Q: What does ML-DFT-r2SCAN give for the Co$_{5}$LaSi$_{3}$ (001) surface (Cmcm, #63)?
A: The work function is 3.29 eV.